- cubic BaO(100)/cubic RbBr(100) junction: ML-r2SCAN+rVV10 (remark: this method failed a lab check) W_sep 0.27 J/m²